Surrogate-model predictions

ML-HSE06 gives a complex of a Si dopant on an Al site and a Nb dopant on an Al site in zincblende aluminum arsenide a binding energy for neutral pair from neutral constituents (isolated defects minus complex) of 0.43 eV.
surrogate HSE06 gives a complex of a B vacancy and a Mo dopant on a B site in cubic boron arsenide (F-43m) a binding energy for (Mo_B-V_B)[-] formed from Mo_B[0] + V_B[-] (isolated defects minus complex) of 2.23 eV.
ML-predicted HSE06 predicts that a complex of the O self-interstitial and a Li dopant on a Ga site in monoclinic gallium oxide has a binding energy for (Li_Ga-O_i)[2+] formed from Li_Ga[+] + O_i[+] (isolated defects minus complex) of 1.68 eV.
ML-estimated HSE06 gives a complex of Cl in an interstitial position and a P dopant on an O site in m-zirconia a binding energy for (P_O-Cl_i)[2-] formed from P_O[-] + Cl_i[-] (isolated defects minus complex) of 0.28 eV.
estimated HSE06 predicts that a complex of a Sn dopant on an Al site and a Re dopant on an Al site in wurtzite aluminum nitride (P63mc) has a binding energy for (Re_Al-Sn_Al)[0] formed from Re_Al[-] + Sn_Al[+] (isolated defects minus complex) of 0.78 eV.
ML-HSE06 predicts that Y on Al's site next to interstitial vanadium (V, which isn't a vacancy) in α-Al2O3 (R-3c) has a binding energy for (Y_Al-vanadium_i)[2-] formed from Y_Al[0] + vanadium_i[-] + e⁻ (isolated defects minus complex) of 0.95 eV.
estimated HSE06 predicts that a complex of Be in an interstitial position and a F dopant on an O site in m-hafnium oxide has a binding energy for n-type limit, E_F = E_c (isolated defects minus complex) of 0.99 eV.
ML-HSE06 gives a complex of a Zr dopant on a Sc site and a Sb dopant on a Sc site in cubic scandium oxide a binding energy for (Sb_Sc-Zr_Sc)[3-] formed from Sb_Sc[2-] + Zr_Sc[-] (isolated defects minus complex) of 0.29 eV.
estimated HSE06 predicts that a complex of vanadium in an interstitial position and a B dopant on a Zn site in zincite (zinc oxide) has a binding energy for (B_Zn-vanadium_i)[4+] formed from B_Zn[+] + vanadium_i[3+] (isolated defects minus complex) of -0.53 eV.
ML-HSE06 predicts that a complex of the N self-interstitial and a Ca dopant on a Ga site in α-gallium nitride has a binding energy for neutral pair from neutral constituents (isolated defects minus complex) of 2.41 eV.
ML-predicted HSE06 predicts that a complex of Cr in an interstitial position and substitutional Se in silicon-I has a binding energy for (Se_Si-Cr_i)[2+] formed from Se_Si[+] + Cr_i[+] (isolated defects minus complex) of 0.2 eV.
estimated HSE06 gives a complex of an O vacancy and a Cl dopant on an O site in bromellite (beryllium oxide) a binding energy for neutral pair from neutral constituents (isolated defects minus complex) of 2.11 eV.
estimated HSE06 predicts that a complex of H in an interstitial position and a Ga dopant on an O site in α-quartz silica has a binding energy for (Ga_O-H_i)[2+] formed from Ga_O[+] + H_i[+] (isolated defects minus complex) of 0.2 eV.
ML-estimated HSE06 predicts that Fe on Ge's site next to Ti on Ge's site in diamond-cubic Ge (Fd-3m) has a binding energy for neutral pair from neutral constituents (isolated defects minus complex) of 0.21 eV.
ML-predicted HSE06 predicts that a complex of an In dopant on a Si site and an In dopant on a Si site in zincblende SiGe (F-43m) (an ordered alloy) has a binding energy for E_F = E_v + E_g/2 (isolated defects minus complex) of -0.37 eV.
surrogate HSE06 predicts that a complex of an As dopant on a Zn site and an Al dopant on a Zn site in zincblende zinc selenide has a binding energy for (Al_Zn-As_Zn)[2+] formed from Al_Zn[+] + As_Zn[+] (isolated defects minus complex) of -0.17 eV.
surrogate HSE06 predicts that a complex of a Nb dopant on a C site and a Cl dopant on a C site in 3C-silicon carbide has a binding energy for (Cl_C-Nb_C)[2+] formed from Cl_C[+] + Nb_C[+] (isolated defects minus complex) of 0.02 eV.
ML-estimated HSE06 predicts that a complex of a La dopant on an In site and a Cd dopant on an In site in ZB indium phosphide has a binding energy for n-type limit, E_F = E_c (isolated defects minus complex) of 0.03 eV.
ML-estimated HSE06 gives a complex of a Zr dopant on a Si site and a Ge dopant on a Si site in beta-silicon nitride a binding energy for neutral pair from neutral constituents (isolated defects minus complex) of -0.05 eV.
ML-predicted HSE06 predicts that a complex of Li in an interstitial position and a Mo dopant on a Ge site in rutile germanium dioxide has a binding energy for neutral pair from neutral constituents (isolated defects minus complex) of 0.24 eV.
ML-predicted HSE06 gives Ag on In's site next to Be on Ga's site in InGaZnO4 (P2/m) (an ordered alloy) a binding energy for p-type limit, E_F = E_v (isolated defects minus complex) of 0.34 eV.
surrogate HSE06 gives a complex of a Ti dopant on a Ga site and a Re dopant on a Ga site in zincblende gallium phosphide (F-43m) a binding energy for (Re_Ga-Ti_Ga)[3+] formed from Re_Ga[2+] + Ti_Ga[+] (isolated defects minus complex) of -0.62 eV.
estimated HSE06 predicts that a complex of a Re dopant on a Si site and a La dopant on a Hf site in zircon-type hafnium silicate has a binding energy for (La_Hf-Re_Si)[0] formed from La_Hf[-] + Re_Si[+] (isolated defects minus complex) of 0.52 eV.
ML-estimated HSE06 gives a complex of a Ga vacancy and a Ca dopant on a Ga site in CuAu-type GaInAs2 (an ordered alloy) a binding energy for E_F = E_v + E_g/2 (isolated defects minus complex) of 0.19 eV.
estimated HSE06 gives a complex of a Li dopant on a Cu site and a C dopant on an O site in cuprous oxide (Pn-3m) a binding energy for (C_O-Li_Cu)[-] formed from C_O[-] + Li_Cu[0] (isolated defects minus complex) of -0.2 eV.
ML-estimated HSE06 gives a complex of a Mo dopant on a Ga site and a Cd dopant on a Ga site in ZB gallium arsenide a binding energy for (Cd_Ga-Mo_Ga)[0] formed from Cd_Ga[-] + Mo_Ga[+] (isolated defects minus complex) of 0.35 eV.
ML-estimated HSE06 predicts that a complex of a P dopant on a W site and an Al dopant on a W site in 2H-tungsten diselenide has a binding energy for (Al_W-P_W)[3-] formed from Al_W[2-] + P_W[-] (isolated defects minus complex) of -0.36 eV.
estimated HSE06 predicts that a complex of a Cd vacancy and a Ca dopant on a Cd site in zincblende cadmium telluride (F-43m) has a binding energy for neutral pair from neutral constituents (isolated defects minus complex) of 0.3 eV.
surrogate HSE06 gives a complex of a Zn dopant on a Hf site and a La dopant on a Hf site in HZO (Pc) (an ordered alloy) a binding energy for E_F = E_v + E_g/2 (isolated defects minus complex) of -0.03 eV.
ML-HSE06 gives a complex of Cu in an interstitial position and a Sn dopant on a B site in h-boron nitride a binding energy for (Sn_B-Cu_i)[+] formed from Sn_B[0] + Cu_i[+] (isolated defects minus complex) of 0.97 eV.
ML-estimated HSE06 gives Cd on Ce's site next to Cu on Ce's site in ceria (CeO2) (Fm-3m) a binding energy for (Cd_Ce-Cu_Ce)[+] formed from Cd_Ce[0] + Cu_Ce[+] (isolated defects minus complex) of 1.05 eV.